Estimates, from a fitted model

For each compound: ML-estimated heat conductivity [W/(m K)]; ML-estimated formation enthalpy [eV per atom]; ML-estimated Debye temperature Θ_D [kelvins]; ML-estimated volume per atom [Å³]; ML-estimated polycrystalline shear modulus [GPa]
BiOPrSe₂ is 1.4 -1.7 196 24.1 28
Cu3NbS2.74Se1.26 is 2.9 -0.68 279 20.9 26
CsPSe₃ (R3̄, rhombohedral) is 0.76 -0.70 119 33.0 5.5
Mo3As4 is 6.7 -0.31 377 17.28 79
Bi₂Se₄Sn is 0.76 -0.38 174 27.9 21
BiK₉Te₆ (I4/m, tetragonal) is 0.68 -1.0 149 39.9 7.9
ClIr₃Se₄ is 4.6 -0.39 202 20.2 32
As₂GaRb₃ is 1.0 -0.57 153 35.9 8
SbBr5 is 0.79 -0.47 107 36.6 4.5
O₆S₂Si is 5.5 -1.8 389 13.46 22
CdCsEu₃Sb₇Zn₆ is 1.3 -0.59 187 28.2 19
Eu₅Se₁₂Si₃ is 1.1 -1.5 205 26.5 20
NiSbTi₀.₃Zr₀.₇ is 5.4 -0.71 328 17.70 60
BiLiSe₂ is 0.8 -0.73 204 24.1 21
FOPr is 4.9 -4.2 385 15.18 58
FeGeS₉Sc₆Te₃ is 1.4 -1.6 299 22.6 28
LiInSe₀.₈S₁.₂ (Pna2₁, orthorhombic) is 4.0 -1.1 260 23.6 17
scandium tantalate is 5.1 -3.5 510 11.54 90
Pb₀.₉Sn₀.₁S is 1.1 -0.50 199 26.0 28
K3Bi7Se12 is 0.72 -0.57 158 30.2 16
MnAg6S4 is 0.37 -0.30 170 19.37 16
Mg₆S₈Si is 2.6 -1.5 445 19.13 37
BaBiFeO₆V is 1.7 -2.2 320 14.05 39
Tb₃Ta₀.₉P₀.₁O₇ is 1.1 -3.7 422 13.36 80
Zr₁.₁₂Ir₀.₉₈Sb₀.₁₈Ge₀.₇₂ is 4.5 -1.0 301 17.44 90
As₄CoS₇ is 1.9 -0.25 233 21.1 18
CaCoO₆Pb₂ is 2.8 -1.6 329 12.96 51
AlBa₃Sb₃ (P2₁/c, monoclinic) is 0.9 -1.0 181 38.0 18
GeLu₂O₅ is 4.2 -3.2 368 13.45 57
Br₃Ca₄Cl₂N₂Tm is 1.5 -2.2 260 23.2 22
Cd₀.₂₃Mn₀.₇₇Te is 2.1 -0.50 155 30.5 12
CuCr₁.₄₄Ge₀.₅₆S₄ is 1.4 -0.72 341 17.49 39